Li3V5Co5O14 [Pnma] was studied in ML-r2SCAN+U shifted to the HSE06 gap, where its n∞ equals 2.3.